# Values estimated by a neural network for possibly hypothetical materials

ML-r2SCAN gives Sr₂NiAu₃In₄ (P-4m2) a N(E_F) of 0.505 per eV per atom.